Formula & Space group & Theory & Highest thickness-shear piezoelectric coupling K² [%] \\
\hline
CdZn$_{3}$Se$_{4}$ & P$\bar{4}$3m & ML-r²SCAN+rVV10 and r²SCAN & 0.2 \\
Mo$_{3}$AsSe$_{4}$Br & P6$_{3}$mc & ML-r²SCAN+rVV10 and r²SCAN & 0.2 \\
ScTaGe$_{2}$O$_{8}$ & I$\bar{4}$m2 & ML-r²SCAN & 2.1 \\
AuCd$_{2}$GaSe$_{4}$ & Pmn2$_{1}$ & ML-r²SCAN & 2.4 \\
RhTa3(PO4)6 & R3 & ML-r²SCAN & 0.5 \\
Li$_{2}$Al$_{2}$GeS$_{6}$ & Cc & ML-r²SCAN & 2.2 \\
SrCoWO$_{6}$ & P312 & ML-r²SCAN+U and HSE06 & 1.3 \\
Ag$_{2}$HgSiTeS$_{3}$ & Cm & ML-r²SCAN+rVV10 and r²SCAN & 9.1 \\
Er2Si2O7 & P1 & ML-r²SCAN & 2.8 \\
Ba$_{4}$Al$_{6}$O$_{12}$Te & I$\bar{4}$3m & ML-r²SCAN & 1.4 \\
Al$_{2}$Ge$_{2}$Te$_{3}$Se$_{2}$ & P$\bar{4}$2$_{1}$m & ML-r²SCAN+rVV10 and r²SCAN & 2.2 \\
AgSm3GeS7 & P63 & ML-r²SCAN & 9.7 \\
Hg$_{3}$TeSe$_{2}$ & Cc & ML-r²SCAN+rVV10 and r²SCAN & 1.4 \\
AgCu2AsS4 & I-42m & ML-r²SCAN & 1.3 \\
TmV$_{3}$O$_{8}$ & P1 & ML-r²SCAN+U and HSE06 & 6.7 \\
RaNbVO6 & P3 & ML-r²SCAN & 2.9 \\
HgZn4Se5 & R3m & ML-r²SCAN+rVV10 and r²SCAN & 0.6 \\
RbCu$_{2}$SbSe$_{4}$ & Ama2 & ML-r²SCAN+rVV10 and r²SCAN & 1.2 \\
TeSe$_{3}$S$_{3}$O & C222$_{1}$ & ML-r²SCAN+rVV10 and r²SCAN & 2.4 \\
CaHfZr2O7 & C2 & ML-r²SCAN & 16.8 \\
MnGa$_{2}$SeS$_{3}$ & P1 & ML-r²SCAN and HSE06 & 0.9 \\
La$_{4}$NS$_{3}$Br$_{3}$ & P6$_{3}$mc & ML-r²SCAN & 0.7 \\
SrTaVO$_{6}$ & P3 & ML-r²SCAN & 2.5 \\
CdGa$_{2}$GeAs$_{4}$ & I$\bar{4}$2m & ML-r²SCAN+rVV10 and r²SCAN & 0.3 \\
YCu$_{6}$Bi$_{7}$O$_{12}$F$_{12}$ & R3 & ML-r²SCAN+U and HSE06 & 2.9 \\
SrGaPO & P6$_{3}$mc & ML-r²SCAN & 4.1 \\
SrCaZnWO$_{6}$ & Pc & ML-r²SCAN+U and HSE06 & 1.5 \\
CuCoVO6 & P21 & ML-r²SCAN & 1.6 \\
La$_{2}$AgInS$_{5}$ & Cmc2$_{1}$ & ML-r²SCAN & 3.3 \\
Be$_{3}$Te$_{2}$Se & Cc & ML-r²SCAN+rVV10 and r²SCAN & 1.2 \\
SrHfSi2O7 & C2 & ML-r²SCAN & 6.2 \\
Na3WO(SH)S3 & Pmn21 & ML-r²SCAN+rVV10 and r²SCAN & 1.6 \\